Estimates for ideal, clean interfaces

{"formula": "P42/mmc PtS(112) on R-3 MgPdF6(01-12)", "xc": "ML-r²SCAN+rVV10", "interface separation energy [J/m²]": 0.74}
{"formula": "film of hexagonal YCu₅(10-10) on cubic sodium chloride (100)", "xc": "ML-r²SCAN+rVV10", "remark": "this method failed a lab check: work of separation", "interface separation energy [J/m²]": 0.55}
{"formula": "film of cubic PrMg₂(111) on cubic LuMg(111)", "xc": "ML-r²SCAN+rVV10", "interface separation energy [J/m²]": 1.87}
{"formula": "film of cubic HfPdSn(110) on tetragonal silver aluminum telluride (110)", "xc": "ML-r²SCAN+rVV10", "interface separation energy [J/m²]": 1.81}
{"formula": "film of trigonal silicon ditelluride (10-10) on cubic PdGa(110)", "xc": "ML-r²SCAN+rVV10", "interface separation energy [J/m²]": 1.38}
{"formula": "P4/mmm TaRu(101) on Fm-3m Tl2PtCl6(100)", "xc": "ML-r²SCAN+rVV10", "remark": "this method failed a lab check: work of separation", "interface separation energy [J/m²]": 0.92}
{"formula": "film of hexagonal molybdenum ditelluride (0001) on orthorhombic SrCaGe(001)", "xc": "ML-r²SCAN+rVV10", "interface separation energy [J/m²]": 0.63}
{"formula": "Fm-3m Pd(111) on I4/mmm RbAgO(101)", "xc": "ML-r²SCAN+rVV10", "remark": "this method failed a lab check: work of separation", "interface separation energy [J/m²]": 0.95}
{"formula": "film of tetragonal copper dialuminide (211) on tetragonal indium(101)", "xc": "ML-r²SCAN+rVV10", "interface separation energy [J/m²]": 1.46}
{"formula": "film of tetragonal CsAuCl₃(001) on cubic carbon(100)", "xc": "ML-r²SCAN+rVV10", "interface separation energy [J/m²]": 0.2}
{"formula": "film of monoclinic barium orthotitanate (10-1) on cubic TaRuSb(110)", "xc": "ML-r²SCAN+rVV10", "interface separation energy [J/m²]": 1.72}
{"formula": "film of tetragonal Cu₂HgGeS₄(110) on cubic sodium iodide (100)", "xc": "ML-r²SCAN+rVV10", "interface separation energy [J/m²]": 0.28}
{"formula": "Li(110) on Ti-ended Ti5Si3(10−11) (Mn5Si3 structure)", "xc": "ML-r²SCAN+rVV10", "remark": "this method has passed no lab check, and failed one on pairs that react", "work of interfacial separation per unit area [J/m²]": 1.88}
{"formula": "film of tetragonal calcium hydride chloride (001) on cubic calcium pyrotantalate (100)", "xc": "ML-r²SCAN+rVV10", "interface separation energy [J/m²]": 0.47}
{"formula": "film of tetragonal potassium tetrachloropalladate(II) (001) on cubic barium sulfide (100)", "xc": "ML-r²SCAN+rVV10", "interface separation energy [J/m²]": 0.28}
{"formula": "film of orthorhombic Pd₃S(001) on tetragonal KInTe₂(110)", "xc": "ML-r²SCAN+rVV10", "remark": "this method failed a lab check: work of separation", "interface separation energy [J/m²]": 1.46}
{"formula": "film of cubic cesium auride (110) on cubic magnesium phosphide (110)", "xc": "ML-r²SCAN+rVV10", "interface separation energy [J/m²]": 0.74}
{"formula": "film of cubic ThGe(100) on orthorhombic LaRh(001)", "xc": "ML-r²SCAN+rVV10", "interface separation energy [J/m²]": 2.06}
{"formula": "film of hexagonal Ta₂GaC(0001) on tetragonal pentatungsten trisilicide (101)", "xc": "ML-r²SCAN+rVV10", "interface separation energy [J/m²]": 5.03}
{"formula": "rhenium(0001)/β-YF3-type yttrium fluoride (111)", "xc": "ML-r²SCAN+rVV10", "remark": "this method failed a lab check: a work of adhesion's change between two substrates", "work of interfacial separation per unit area [J/m²]": 0.66}
{"formula": "Pm-3m TmAu(100) on R-3c LaCuO3(01-12)", "xc": "ML-r²SCAN+rVV10", "interface separation energy [J/m²]": 6.45}
{"formula": "film of monoclinic zirconium trisulfide (001) on orthorhombic Sr₃GeO(100)", "xc": "ML-r²SCAN+rVV10", "interface separation energy [J/m²]": 1.3}
{"formula": "film of hexagonal yttrium disilicide (10-11) on hexagonal lanthanum bromide (10-10)", "xc": "ML-r²SCAN+rVV10", "remark": "this method failed a lab check: work of separation", "interface separation energy [J/m²]": 0.34}
{"formula": "Pnma SnS(100) on F-43m ZnSe(110)", "xc": "ML-r²SCAN+rVV10", "interface separation energy [J/m²]": 0.29}
{"formula": "film of rhombohedral HgIn(01-12) on orthorhombic CaTi₂O₄(001)", "xc": "ML-r²SCAN+rVV10", "interface separation energy [J/m²]": 1.3}
{"formula": "film of cubic HoTl(100) on cubic thorium(100)", "xc": "ML-r²SCAN+rVV10", "interface separation energy [J/m²]": 2.33}
{"formula": "film of hexagonal tungsten carbide (11-20) on trigonal palladium ditelluride (0001)", "xc": "ML-r²SCAN+rVV10", "interface separation energy [J/m²]": 1.82}
{"formula": "film of cubic CoGa(110) on tetragonal copper indium diselenide (110)", "xc": "ML-r²SCAN+rVV10", "remark": "this method failed a lab check: work of separation", "interface separation energy [J/m²]": 1.28}
{"formula": "film of rhombohedral sodium azide (01-12) on orthorhombic Ba₃GeO(010)", "xc": "ML-r²SCAN+rVV10", "interface separation energy [J/m²]": 0.51}
{"formula": "film of orthorhombic iron carbide (010) on cubic HoHg(110)", "xc": "ML-r²SCAN+rVV10", "interface separation energy [J/m²]": 2.9}
{"formula": "film of hexagonal rhenium(10-10) on orthorhombic BeO₂H₂(001)", "xc": "ML-r²SCAN+rVV10", "remark": "this method failed a lab check: work of separation", "interface separation energy [J/m²]": 0.77}
{"formula": "film of cubic PtAl(111) on cubic TiTc(111)", "xc": "ML-r²SCAN+rVV10", "interface separation energy [J/m²]": 4.77}